Estimates, from a fitted model

For each compound: ML-estimated forbidden gap [eV]; ML-estimated compression modulus [GPa]
Na0.99H0.01Fe1.7N2 = 0.81 79
Mo0.03Hf0.97Se2 = 1.12 35.9
Rb2ZrCl4Au0.02Br1.98 = 3.60 13.5
Cs2AgBiBrI5 = 1.99 19.1
HgO6Sr2W = 3.09 123
tetragonal Mn3Ta2Te8 (I41/a) = 0.37 28.6
KNb2Se12Tl3 = 1.28 21.4
ZnNi2O2 = 1.46 150
La3WCl2.52F0.48O6 = 3.90 97
Cl7Lu2Na = 6.63 22.3
H2Hf6O13 = 5.35 186
Be2I7Pr = 3.65 14.7
orthorhombic Ge0.59Sn0.41S (Pnma) = 1.38 37.5
I-4 In0.29Ga1.71HgSe4 = 1.87 39.9
monoclinic CsSe4SmSn (P21) = 1.98 19.3
Cu2O4SnZn = 1.65 131
GaLiSe6Sn2 = 2.13 27.5
Bi3Gd3O30Sb8Sr = 3.45 136
Cu2ZnSnS0.3Se3.7 = 1.04 63
Bi3CdN3O3Rb = 1.71 51
Ca3Bi0.41Pb0.59N = 0.44 60
Cu3MoO12Sm4 = 1.91 135
As3CeZn3 = 0.33 67
MgHo1.8Y0.2Se4 = 2.46 61